# Values estimated by a neural network for real and hypothetical materials (not simulated directly)

[ML-r2SCAN+U] Ni2CoSn3(PO4)6 (P1): elastic constant (C66) = 55.4 GPa
[ML-DFT-r2SCAN] Ba3Al6CrFe17B12 (P4/nmm): elastic constant (C66) = 92.3 GPa
[ML-DFT-r2SCAN] Sr6Ag13B4Au11 (No. 83): elastic constant (C66) = 23.4 GPa
[ML-DFT-r2SCAN] RbMgVO4 (No. 4): elastic constant (C66) = 19.5 GPa
[ML-DFT-r2SCAN] Y2Ge4CN6 (P21/c): elastic constant (C66) = 75.2 GPa
[ML-DFT-r2SCAN] Ti2NbSi2 (No. 1): elastic constant (C66) = 119.9 GPa
[ML-DFT-r2SCAN] MgZr2Al3Ir2 (No. 1): elastic constant (C66) = 71.3 GPa
[ML-r2SCAN+rVV10 and r2SCAN] BaCa5Mg3Sb3As3 (No. 36): elastic constant (C66) = 36.0 GPa